According to ML-r²SCAN+rVV10 with HSE06 band edges, Fd-3m La2Sn2O7(100)/Pca2_1 Bi2MoO6(100) has a valence offset (film less substrate) of -0.17 eV. According to an ML model of a dielectric-dependent hybrid with spin–orbit coupling, the junction between PbSnO3 and AgNbO3, (001) orientation, at the in-plane lattice constant of AgNbO3 (remark: this method failed a lab check) has a hole barrier from the first layer into the second of -0.25 eV. According to ML-r²SCAN+rVV10, Sn2Zn6LiK3O12 [#2] has an estimated band gap of 2.14 eV. At the ML-r2SCAN level, largely disordered BiSc in contact with a-ZrO2, with 4.5 O/nm² at the interface (remark: a learned potential made the glass; this method failed a lab check) shows an effective work function of 3.72 eV.